These calculated values have been blurred a little, so none is exact

crystal  space group  case  functional  remark  result
InGaZnO<sub>4</sub>  P2/m  tin–oxygen complex (Sn<sub>In</sub>–O<sub>i</sub>), compositionally ordered alloy  approximate HSE06  Sn_In–O_i(-1) is lower with its parts further apart  transition level below conduction band (+1/-1) 0.45 eV
monoclinic HfO<sub>2</sub>  P2<sub>1</sub>/c  carbon–nitrogen complex (C<sub>O</sub>–N<sub>O</sub>)  approximate HSE06  C_O–N_O(+7) may not be converged; the host may rearrange around C_O(+6); C_O(+6) may not be converged; a level of C_O–N_O may be missing  binding energy (positive if they attract) (C_O(+6) + N_O(+1) → C_O–N_O(+7)) 0.16 eV
zinc-blende SiC  -  phosphorus–phosphorus complex (P<sub>Si</sub>–P<sub>Si</sub>)  approximate HSE06  -  binding energy (positive if they attract) (P_Si(+1) + P_Si(+1) → P_Si–P_Si(+2)) -0.59 eV
monoclinic ZrO2  P21/c  Ca on Zr's site next to La on Zr's site  approximate HSE06  -  binding energy (positive if they attract) (Fermi level at the conduction band's bottom) -0.18 eV
monoclinic Ga<sub>2</sub>O<sub>3</sub>  -  zinc–hydrogen complex (Zn<sub>Ga</sub>–H<sub>i</sub>)  approximate HSE06  -  binding energy (positive if they attract) (Zn_Ga(0) + H_i(+1) → Zn_Ga–H_i(+1)) 0.84 eV
hexagonal GaN  -  carbon–magnesium complex (C<sub>Ga</sub>–Mg<sub>Ga</sub>)  approximate HSE06  -  binding energy (positive if they attract) (between neutral defects) 3.8 eV
diamond cubic Si  -  antimony–tellurium complex (Sb<sub>Si</sub>–Te<sub>Si</sub>)  approximate HSE06  -  transition level above valence band (+3/+2) 0.05 eV
α-quartz SiO<sub>2</sub>  P3<sub>2</sub>21  carbon–fluorine complex (C<sub>Si</sub>–F<sub>i</sub>)  approximate HSE06  C_Si–F_i(+1) can rearrange into a lower defect; C_Si–F_i(0) can rearrange into a lower defect; C_Si–F_i can rearrange into a lower defect  transition level above valence band (+1/0) 1.85 eV
theta-Al2O3  C2/m  F on O's site next to N on O's site  approximate HSE06  -  transition level above valence band (+1/0) 1.93 eV
TiO2  I41/amd  Na migration by the interstitial mechanism, anatase, charge +1  approximate HSE06  -  migration barrier (in all three dimensions) 0.76 eV
HfZrO4  Pc  F on O's site next to a vacancy of Zr, an ordered alloy  approximate HSE06  the host may rearrange around F_O–v_Zr(0); F_O–v_Zr can rearrange into a lower defect; the host may rearrange around v_Zr(-1); v_Zr can rearrange into a lower defect  binding energy (positive if they attract) (F_O(+1) + v_Zr(-1) → F_O–v_Zr(0)) 1.13 eV
bixbyite Sc<sub>2</sub>O<sub>3</sub>  Ia-3  Zr<sub>i</sub> migration, q=+4  approximate HSE06  -  migration barrier (in all three dimensions) 2.6 eV
zircon-type ZrSiO<sub>4</sub>  -  substitutional fluorine impurity at the oxygen site  approximate HSE06  the host may rearrange around F_O(-1)  transition level above valence band (+1/-1) 5.51 eV
wurtzite AlN  P6<sub>3</sub>mc  Si<sub>i</sub> migration, q=0  approximate r²SCAN  -  migration barrier (within the (0 0 1) plane) 0.39 eV
rutile SnO<sub>2</sub>  P4<sub>2</sub>/mnm  Ag<sub>i</sub> migration, q=+2, unpaired electrons: 1  approximate r²SCAN  -  migration barrier (along [0 0 1]) 0.66 eV
3C-GaP  -  cadmium–zinc complex (Cd<sub>Ga</sub>–Zn<sub>Ga</sub>)  approximate HSE06  -  binding energy (positive if they attract) (Cd_Ga(-1) + Zn_Ga(-1) + 2 h⁺ → Cd_Ga–Zn_Ga(0)) 0.54 eV
cubic BAs  F-43m  beryllium–beryllium complex (Be<sub>B</sub>–Be<sub>B</sub>)  approximate HSE06  -  binding energy (positive if they attract) (Be_B(-1) + Be_B(-1) + h⁺ → Be_B–Be_B(-1)) 0.03 eV
bixbyite In<sub>2</sub>O<sub>3</sub>  -  magnesium–magnesium complex (Mg<sub>In</sub>–Mg<sub>In</sub>)  approximate HSE06  the host may rearrange around Mg_In–Mg_In(+1)  transition level above valence band (+1/0) 0.39 eV
zircon-type HfSiO<sub>4</sub>  I4<sub>1</sub>/amd  Mn<sub>i</sub> migration, q=+3, unpaired electrons: 4  approximate r²SCAN  -  migration barrier (along [0 0 1]) 0.72 eV
CaF<sub>2</sub>  Fm-3m  yttrium–vacancy complex (Y<sub>Ca</sub>–V<sub>F</sub>)  approximate HSE06  -  binding energy (positive if they attract) (Y_Ca(+1) + v_F(-1) → Y_Ca–v_F(0)) 0.77 eV